Machine-learning estimates, not calculations

{"formula": "4H-SiC", "sg": "P63mc", "case": "Au on C's site next to Si on C's site", "xc": "ML-HSE06", "binding energy (positive if they attract) (Fermi level at mid-gap) [eV]": 0.56}
{"formula": "HfO2", "sg": "Pca21", "case": "Mn migration by the vacancy mechanism, polar orthorhombic, on Hf's site, paired with a vacancy of Hf, charge -1", "xc": "estimated r²SCAN", "migration barrier [eV]": 2.63}
{"formula": "tetragonal zirconium dioxide", "case": "V_O-mediated Cl_O diffusion, 3+ charge state", "xc": "ML-predicted r²SCAN", "migration barrier [eV]": 1.44}
{"formula": "zinc oxide", "case": "Cd–S defect pair (Cd_Zn–S_O)", "xc": "estimated HSE06", "remark": "shallow levels aren't counted", "transition level above valence band (+1/0) [eV]": 0.54}
{"formula": "hafnon (hafnium silicate)", "case": "Sb–Zr defect pair (Sb_Si–Zr_Si)", "xc": "ML-HSE06", "binding energy (positive if they attract) (Sb_Si(+1) + Zr_Si(0) → Sb_Si–Zr_Si(+1)) [eV]": 0.02}
{"formula": "bulk 2H-tungsten diselenide", "case": "Bᵢ migration, 1+ charge state", "xc": "ML-predicted r²SCAN", "migration barrier [eV]": 1.11}
{"formula": "gallium nitride", "case": "S–Si defect pair (S_N–Si_N)", "xc": "ML-HSE06", "binding energy (positive if they attract) (between neutral defects) [eV]": 2.16}
{"formula": "theta-Al2O3", "sg": "C2/m", "case": "vacancy of O next to interstitial Ni", "xc": "surrogate HSE06", "binding energy (positive if they attract) (Fermi level at mid-gap) [eV]": 1.1}
{"formula": "In2O3", "sg": "Ia-3", "case": "H migration by the interstitial mechanism, bixbyite, charge +1", "xc": "ML-r²SCAN", "migration barrier [eV]": 0.94}
{"formula": "cubic boron arsenide", "case": "Ga–Ta defect pair (Ga_B–Ta_B)", "xc": "ML-estimated HSE06", "binding energy (positive if they attract) (Fermi level at mid-gap) [eV]": 0.07}
{"formula": "beta-silicon nitride", "sg": "P6₃/m", "case": "Hf–La defect pair (Hf_Si–La_Si)", "xc": "ML-HSE06", "binding energy (positive if they attract) (Hf_Si(0) + La_Si(+1) → Hf_Si–La_Si(+1)) [eV]": 0.51}
{"formula": "α-quartz germania", "case": "Hᵢ migration, 1- charge state", "xc": "surrogate HSE06", "migration barrier [eV]": 0.71}